{"compound": "ZnIrGa", "space_group": "P-3", "method": "ML-r2SCAN meta-GGA", "Drude plasma frequency [eV]": 4.51}
{"compound": "Cr2UB2C", "space_group": "I4/mmm", "method": "ML-r2SCAN meta-GGA", "Drude plasma frequency [eV]": 2.19}
{"compound": "BiZr4As2P", "space_group": "P-6m2", "method": "ML-r2SCAN meta-GGA", "Drude plasma frequency [eV]": 2.50}
{"compound": "Ag8Fe3In4Ca8Ge6", "space_group": "P4/mmm", "method": "ML-r2SCAN meta-GGA", "Drude plasma frequency [eV]": 2.76}
{"compound": "Rh2YCa2", "space_group": "C2/c", "method": "ML-r2SCAN meta-GGA", "Drude plasma frequency [eV]": 2.74}
{"compound": "CrRh4ZnCo2", "space_group": "P4/mmm", "method": "ML-r2SCAN meta-GGA", "Drude plasma frequency [eV]": 4.02}
{"compound": "KAu3Sn3", "space_group": "Pmmn", "method": "ML-r2SCAN meta-GGA", "Drude plasma frequency [eV]": 4.11}
{"compound": "CoRhIrPt", "space_group": "P4mm", "method": "ML-r2SCAN meta-GGA", "Drude plasma frequency [eV]": 5.82}